Estimated by a model fitted to DFT

Calculations on a FeRh (110)/AlSb (110) junction with estimated r2SCAN+rVV10 (remark: this method failed a lab check: work of separation) yield a work per unit area to separate the interface into two free surfaces of 2.14 J m-2.
Calculations on F-43m GaN(111)B on Fdd2 PtF4(100) with estimated r2SCAN+rVV10 yield a work per unit area to separate the interface into two free surfaces of 1.87 J m-2.
Calculations on a hexagonal Co (0001)/LaPd3 (110) junction with estimated r2SCAN+rVV10 yield a work per unit area to separate the interface into two free surfaces of 3.06 J m-2.
Calculations on a LaOS (201)/KLaS2 (10-14) junction with estimated r2SCAN+rVV10 yield a work per unit area to separate the interface into two free surfaces of 0.71 J m-2.
Calculations on an In (101)/rhombohedral MoS2 (0001) junction with estimated r2SCAN+rVV10 (remark: this method failed a lab check: work of separation) yield a work per unit area to separate the interface into two free surfaces of 0.47 J m-2.
With estimated r2SCAN+rVV10, we obtain for a CaAg (001)/ZrTe (10-10) junction a work per unit area to separate the interface into two free surfaces of 1.18 J m-2.
With estimated r2SCAN+rVV10, we obtain for a LaCu2 (10-11)/TiSi (001) junction a work per unit area to separate the interface into two free surfaces of 2.38 J m-2.
With estimated r2SCAN+rVV10, we obtain for a NiAs (10-11)/LuPO4 (100) junction (remark: this method failed a lab check: work of separation) a work per unit area to separate the interface into two free surfaces of 0.7 J m-2.
Calculations on a VB (010)/CaO2 (001) junction with estimated r2SCAN+rVV10 (remark: this method failed a lab check: work of separation) yield a work per unit area to separate the interface into two free surfaces of 6.62 J m-2.
Calculations on Fm-3m TiC(100) on Cmcm CaAg(111) with estimated r2SCAN+rVV10 yield a work per unit area to separate the interface into two free surfaces of 1.62 J m-2.
With estimated r2SCAN+rVV10, we obtain for an IrO2 (110)/AgLaOS (001) junction (remark: this method failed a lab check: work of separation) a work per unit area to separate the interface into two free surfaces of 1.16 J m-2.
Calculations on a Pt3Si (11-1)/PrHg (111) junction with estimated r2SCAN+rVV10 yield a work per unit area to separate the interface into two free surfaces of 3.48 J m-2.
Calculations on an Y2C (0001)/YB2 (10-11) junction with estimated r2SCAN+rVV10 yield a work per unit area to separate the interface into two free surfaces of 2.2 J m-2.
With estimated r2SCAN+rVV10, we obtain for a ScAlN2 (010) [wurtzite (10-10)]/Cu2SiSe3 (010) junction a work per unit area to separate the interface into two free surfaces of 1.28 J m-2.
Calculations on F-43m ZnSe(100) on P42/ncm AuBr(001) with estimated r2SCAN+rVV10 yield a work per unit area to separate the interface into two free surfaces of 0.3 J m-2.
Calculations on P63/mmc Ho(10-10) on P4/nmm BaZrN2(001) with estimated r2SCAN+rVV10 (remark: this method failed a lab check: work of separation) yield a work per unit area to separate the interface into two free surfaces of 1.34 J m-2.
Calculations on Fm-3m Ni(111) on P42/mnm TiO2(110) with estimated r2SCAN+rVV10 (remark: this method failed a lab check: work of separation) yield a work per unit area to separate the interface into two free surfaces of 1.27 J m-2.
With estimated r2SCAN+rVV10, we obtain for a HoHg (100)/Zn (0001) junction a work per unit area to separate the interface into two free surfaces of 2.19 J m-2.
Calculations on a Nb4O5 (100)/TlBiTe2 (10-14) junction with estimated r2SCAN+rVV10 (remark: this method failed a lab check: work of separation) yield a work per unit area to separate the interface into two free surfaces of 2.03 J m-2.
Calculations on a LaPb3 (111)/Sn (101) junction with estimated r2SCAN+rVV10 yield a work per unit area to separate the interface into two free surfaces of 1.1 J m-2.
Calculations on an In4Se3 (100)/CaS (100) junction with estimated r2SCAN+rVV10 yield a work per unit area to separate the interface into two free surfaces of 0.73 J m-2.
Calculations on R-3m CuGaO2(01-12) on Fd-3m ZnGa2O4(100) with estimated r2SCAN+rVV10 yield a work per unit area to separate the interface into two free surfaces of 1.73 J m-2.
Calculations on a LaSe (100)/YPt3 (100) junction with estimated r2SCAN+rVV10 yield a work per unit area to separate the interface into two free surfaces of 3.46 J m-2.
With estimated r2SCAN+rVV10, we obtain for a RuGa2 (001)/Sr4As2O (101) junction a work per unit area to separate the interface into two free surfaces of 1.45 J m-2.
With estimated r2SCAN+rVV10, we obtain for a ScPd3 (110)/Sb2S3 (100) junction (remark: this method failed a lab check: work of separation) a work per unit area to separate the interface into two free surfaces of 1.56 J m-2.
Calculations on a TlBiTe2 (0001)/RbTbS2 (0001) junction with estimated r2SCAN+rVV10 yield a work per unit area to separate the interface into two free surfaces of 0.35 J m-2.
With estimated r2SCAN+rVV10, we obtain for a PdTe2 (0001)/tetragonal BaTiO3 (100) junction (remark: this method failed a lab check: work of separation) a work per unit area to separate the interface into two free surfaces of 0.52 J m-2.
Calculations on P63/mmc NbSe2(0001) on Cmcm SnSe(111) with estimated r2SCAN+rVV10 (remark: this method failed a lab check: work of separation) yield a work per unit area to separate the interface into two free surfaces of 0.42 J m-2.
With estimated r2SCAN+rVV10, we obtain for P-6m2 WN(10-10) on Pmmm KAuO2(011) (remark: this method failed a lab check: work of separation) a work per unit area to separate the interface into two free surfaces of 0.95 J m-2.
Calculations on an YB4 (110)/LiF (100) junction with estimated r2SCAN+rVV10 (remark: this method failed a lab check: work of separation) yield a work per unit area to separate the interface into two free surfaces of 0.77 J m-2.
With estimated r2SCAN+rVV10, we obtain for a Ti5Si4 (100)/AuSn4 (001) junction a work per unit area to separate the interface into two free surfaces of 2.1 J m-2.
Calculations on a ThO2 (111)/SrGa2Te4 (010) junction with estimated r2SCAN+rVV10 yield a work per unit area to separate the interface into two free surfaces of 0.46 J m-2.